# Predictions of a model fitted to DFT

Task: estimate the ML-r²SCAN result for Ca4InGe3 in Pmm2.
Answer: hydrostatic bulk modulus 46 GPa

Q: What does ML-r²SCAN give for Co10Ni5Pd6Pt3 in Fm-3m?
A: The spin polarization of the current is 63 %.